Approximate values from a learned model for real and hypothetical materials (not first-principles results):

With ML-DFT-r2SCAN, we obtain for LaHfC$_2$ (lanthanum hafnium carbide) (R-3m) a shear modulus of 93 GPa. With ML-r²SCAN+U, we obtain for MnSi$_2$O$_6$ (P4$_2$/mnm) an electron effective mass of 2.01 electron masses. With ML-DFT-HSE06, we obtain for HfCr2InCuS6 (Imma) an electronic permittivity of 8.4. Calculations on Mg4Sm4Ga3AlO16 (P1) with ML-DFT-HSE06 (remark: 4f levels left out) yield an estimated band gap of 5.94 eV. Calculations on titanium(IV) oxysulfate (P4/n) with ML-r²SCAN+U+rVV10 yield a formation energy of -2.23 eV per atom. With ML-r²SCAN+rVV10, we obtain for amorphous Ga8Se72Te20 (remark: a learned potential made the glass) a Young's modulus of 16.2 GPa. Calculations on a dilute Mo solute in technetium (Fm-3m) with ML-DFT-r2SCAN yield a heat of solution from its element of -0.35 eV. With ML-r²SCAN+rVV10 with HSE06 band edges, we obtain for tetragonal Cu$_2$CdGeTe$_4$(001) deposited on cubic AlSb(100) a valence offset (film less substrate) of -0.20 eV. With ML-r²SCAN+rVV10 with HSE06 band edges, we obtain for the Cu(111)–ML ZrS$_3$ interface (remark: this method failed a lab check) an electron barrier of 0.15 eV. With ML-r²SCAN+rVV10, we obtain for orthorhombic BaB$_2$Se$_6$(001) on top of tetragonal PbBrF(001) (remark: this method failed a lab check) a work of separation of 0.23 J/m². With ML-DFT-r2SCAN, we obtain for a dilute Si solute in arsenic (P6$_3$/mmc) a heat of solution from its element of 0.37 eV. Calculations on a-ZnWGeO$_x$ (Zn:W:Ge = 54:31:15) with ML-r²SCAN+rVV10 (remark: a learned potential made the glass) yield a formation energy of -1.92 eV/atom. Calculations on Ge$_2$TcO$_6$ (P2$_1$/m) with ML-DD-RSH-CAM with spin-orbit coupling yield an estimated band gap of 3.86 eV. With an ML model of a dielectric-dependent hybrid with spin–orbit coupling, we obtain for the junction between Ca$_{0.5}$Sr$_{0.5}$TiO$_3$ and SrSnO$_3$, strained to La$_{0.5}$Bi$_{0.5}$ScO$_3$ (001) (remark: this method failed a lab check) a hole barrier from the first layer into the second of 0.98 eV. With ML-DFT-HSE06, we obtain for the (001) surface plane of Ag$_2$CdSiSe$_4$ (I-42m) (from the bulk band edges) an ionization energy of 5.43 eV. With ML-r²SCAN+rVV10 with HSE06 band edges, we obtain for the HfN(100)–ML ZrNCl interface (remark: this method failed a lab check) an electron barrier of -0.25 eV.